Estimates from a network trained on simulations.

1. Sr$_6$Bi$_2$AsP (space group P2$_1$/c), (010) slab, from the bulk band edges: ML-HSE06 CBM depth below vacuum 2.11 eV
2. LiSm$_2$SbO$_6$ (space group P2$_1$/c), (011) slab, from the bulk band edges: ML-r²SCAN (remark: 4f levels left out) CBM depth below vacuum 1.28 eV
3. Ni3ZnO4 (space group Cmmm), (100) surface, from the bulk band edges: ML-r²SCAN CBM depth below vacuum 2.37 eV
4. Si$_{24}$H$_{32}$CuAs$_4$O$_6$ (space group P-1), (011) slab, from the bulk band edges: ML-r2SCAN+rVV10 CBM depth below vacuum 3.87 eV
5. Al$_7$BN$_8$ (space group Cm), (021) slab, from the bulk band edges: ML-HSE06 CBM depth below vacuum 1.41 eV
6. YCoHfN$_3$ (space group R3m), (11-20) slab, from the bulk band edges: ML-HSE06 CBM depth below vacuum 2.46 eV
7. Ba$_3$(AsO$_4$)$_2$ (space group R-3m), (0001) slab, from the bulk band edges: ML-HSE06 CBM depth below vacuum -0.69 eV
8. Ba2PrCl7(001) (space group P2_1/c, monoclinic), from the bulk band edges: ML-r2SCAN+rVV10 (remark: 4f levels left out) CBM depth below vacuum 1.89 eV
9. MgV2O4 (space group I41/a), (001) surface, from the bulk band edges: ML-r2SCAN+U CBM depth below vacuum 3.00 eV
10. K$_4$Ti$_3$Tl$_2$O$_9$ (space group C2/m), (201) slab, from the bulk band edges: ML-r2SCAN+rVV10 CBM depth below vacuum 1.31 eV
11. CdGeAs$_2$ (space group I-42d), (101) slab, from the bulk band edges: ML-r2SCAN+rVV10 CBM depth below vacuum 4.36 eV
12. Ga$_5$As$_3$S$_3$ (space group Pmm2), (111) slab, from the bulk band edges: ML-r²SCAN CBM depth below vacuum 4.21 eV
13. Sr$_3$Y$_2$O$_6$ (space group I4/mmm), (110) slab, from the bulk band edges: ML-r²SCAN CBM depth below vacuum 0.29 eV
14. SrH$_4$P$_2$O$_8$ (space group P-1), (100) slab, from the bulk band edges: ML-HSE06 CBM depth below vacuum 1.22 eV
15. Li2HgSiO4 (space group Pmn21), (010) surface, from the bulk band edges: ML-r²SCAN CBM depth below vacuum 3.98 eV
16. SrYNpO$_6$ (space group P-31c), (0001) slab, from the bulk band edges: ML-HSE06 CBM depth below vacuum 3.21 eV
17. CaZr(AsO$_4$)$_2$ (space group C2/m), (11-2) slab, from the bulk band edges: ML-HSE06 CBM depth below vacuum 3.37 eV
18. CdIn$_2$Se$_4$ (space group Fd-3m), (111) slab, from the bulk band edges: ML-r2SCAN+rVV10 CBM depth below vacuum 4.96 eV
19. YTa2NbO6 (space group Cmcm), (130) surface, from the bulk band edges: ML-HSE06 CBM depth below vacuum 1.87 eV
20. ScHB$_2$O$_4$ (space group P2$_1$/c), (11-2) slab, from the bulk band edges: ML-HSE06 CBM depth below vacuum 2.20 eV
21. Ca3NiIrO6 (space group C2/c), (10-2) surface, from the bulk band edges: ML-r²SCAN CBM depth below vacuum 3.00 eV
22. GeSbTe3 (space group R-3), (0001) surface, from the bulk band edges: ML-r2SCAN+rVV10 CBM depth below vacuum 4.31 eV
23. RbSeCN (space group Pnma), (001) slab, from the bulk band edges: ML-HSE06 CBM depth below vacuum 1.07 eV
24. CaS (space group Pm-3m), (110) surface, from the bulk band edges: ML-r2SCAN+rVV10 CBM depth below vacuum 2.43 eV
25. GaV(PO$_4$)$_2$ (space group C2/m), (10-1) slab, from the bulk band edges: ML-r²SCAN CBM depth below vacuum 5.31 eV
26. K$_6$CaCl$_8$ (space group Fm-3m), (331) slab, from the bulk band edges: ML-HSE06 CBM depth below vacuum 0.55 eV
27. AcBS$_3$ (space group Pna2$_1$), (110) slab, from the bulk band edges: ML-HSE06 CBM depth below vacuum 2.85 eV
28. Y$_2$SrSiO$_6$ (space group P2$_1$/c), (111) slab, from the bulk band edges: ML-r²SCAN CBM depth below vacuum 0.99 eV
29. PtWO$_4$ (space group Pnma), (210) slab, from the bulk band edges: ML-r2SCAN+U CBM depth below vacuum 4.90 eV
30. ordered Ba$_{0.8}$Ca$_{0.2}$Te (space group I4/mmm), (112) slab, from the bulk band edges: ML-HSE06 CBM depth below vacuum 2.52 eV
31. MgCoP2O7 (space group P-1), (100) surface, from the bulk band edges: ML-r2SCAN+U CBM depth below vacuum 4.16 eV
32. K$_3$NaCd$_3$GaCl$_{13}$ (space group P-1), (100) slab, from the bulk band edges: ML-r²SCAN CBM depth below vacuum 3.32 eV